# Estimates from a network trained on simulations for known or invented materials

- P42/mnm TiO2(101) on R-3m GaGeTe(0001): ML-r2SCAN+rVV10 with HSE06 band edges band offset VBM(film) − VBM(substrate) -2.63 eV
- Ca21 Hg1 Sn6 Te28 [No. 148]: ML-r2SCAN B0 38.1 GPa
- hexagonal CuAlO2 (10-10) on a cubic InP (110) substrate, coincidence cell 3: ML-r2SCAN+rVV10 with HSE06 band edges band offset VBM(film) − VBM(substrate) -0.70 eV
- Co3 Hf1 Rb3 Se9 Ta2 [No. 2]: ML-r2SCAN me* 2.9 m₀
- F-43m BN(110) on Pnnm In4Te3(010): ML-r2SCAN+rVV10 (remark: this method failed a lab check) interfacial work of separation 0.23 J m-2
- K1 Li2 Te3 [No. 156]: ML-r2SCAN B0 18.9 GPa
- Ce6Y4Ta2P3N9 [P4/mmm]: ML-r2SCAN enthalpy of formation -1.66 eV/atom
- Mg9Sc4Ta2Ga3 [F222]: ML-r2SCAN plasma frequency ωp 2.49 eV
- Fe1 P2 [No. 58], 300 K: ML-r2SCAN kL (no isotope scattering) 79 W/(m K)
- Ca0.5Pb0.5Zr0.5Hf0.5O3/LaSc0.5Al0.5O3 heterostructure, strained to LaScO3 (001): an ML model of a dielectric-dependent hybrid + SOC (remark: this method failed a lab check) band offset VBM(first layer) − VBM(second layer) 1.00 eV
- Be1 Cd3 S4 [No. 31]: ML-HSE06 ε_inf 5.15
- Ba1 F6 Ge1 [No. 166], V_{F}: ML-r2SCAN with HSE06 band edges (remark: further charges may be stable) (+/0) donor level above the valence band 5.41 eV
- amorphous Al77Co23 oxynitride with 14% N: ML-r2SCAN+rVV10 (remark: a learned potential made the glass) energy of formation -2.67 eV/atom
- K1 Rb1 Se1 [No. 62]: ML-r2SCAN+rVV10 hole effective mass 3.8 m₀
- ZrFeCo [Imma]: ML-PBEsol + SOC bulk resistivity at room temperature 33.9 uOhm cm
- YRh5 on CdZnTe2 (110): ML-r2SCAN with HSE06 band edges (remark: this method failed a lab check) Schottky barrier to the conduction band 0.41 eV
- Hg2 O4 Ru1(010) slab [No. 70], from the bulk band edges: ML-HSE06 ionization potential 6.85 eV
- F4 Mn1 Sr1(010) slab [No. 36], from the bulk band edges: ML-HSE06 ionization potential 6.73 eV
- amorphous Co83B17: ML-r2SCAN (remark: a learned potential made the glass) energy of formation 0.06 eV/atom
- Ni on ZnTe (110): ML-r2SCAN with HSE06 band edges (remark: this method failed a lab check) Schottky barrier to the conduction band 1.05 eV
- YAlSi2C2N2 [Pm]: ML-r2SCAN enthalpy of formation -0.89 eV/atom
- LuB2 on Si(001), with segregated S: ML-r2SCAN with HSE06 band edges (remark: this method failed a lab check) Schottky barrier to the conduction band 0.31 eV
- As1 Er1 Se1 [No. 62]: ML-r2SCAN+rVV10 plasma frequency ωp 1.03 eV
- Rh1 V3 Zr2 [No. 194]: ML-r2SCAN estimated electronic band gap 0.00 eV
- Ir (111) on a N-terminated Ti3AlN (111) substrate: ML-r2SCAN+rVV10 (remark: this method failed a lab check) interfacial work of separation 4.77 J m-2
- Ag [No. 194], In in dilute solid solution: ML-r2SCAN enthalpy of solution from the pure element -0.25 eV
- C3 In3 Ta2 Y4(11-2) slab [No. 15]: ML-r2SCAN γ_surf 1.41 J m-2
- orthorhombic Ta3N5, W_{Ta}: ML-r2SCAN with HSE06 band edges (remark: further charges may be stable) (0/-) acceptor level above the valence band 2.32 eV
- AlP0.875Sb0.125/GaAs0.875P0.125 on AlAs0.5625P0.4375(001): ML-HSE06 + SOC (remark: this method failed a lab check) band offset VBM(first layer) − VBM(second layer) -0.58 eV
- C3 In2 O9 [No. 155]: ML-HSE06 estimated electronic band gap 5.27 eV
- orthorhombic Bi2Al4O9 (010) on a cubic ZrOS (110) substrate: ML-r2SCAN+rVV10 with HSE06 band edges band offset VBM(film) − VBM(substrate) -0.94 eV
- amorphous Mg55S45 oxide: an ML model of a learned potential density ρ 2.99 g/cm³